SrS (100) on Sr2B2O5 (001) by ML-r2SCAN+rVV10 with HSE06 band edges → valence-band offset (SrS minus Sr2B2O5) 1.8 eV
amorphous SiO2/HfO2 with a mixed-oxide dipole layer (50% Tc, 50% B) by ML-r2SCAN meta-GGA (remark: a learned potential made the glass; this method failed a lab check; the HfO2 is largely crystalline) → ΔVT -0.24 V
CaGe2O5 (space group P-1), neutral Ge vacancy, Ge-rich by ML-r2SCAN meta-GGA → ΔEf 9.0 eV
RuScCa2O6 (space group P2_1/c) by ML-r2SCAN and HSE06 → static dielectric constant 25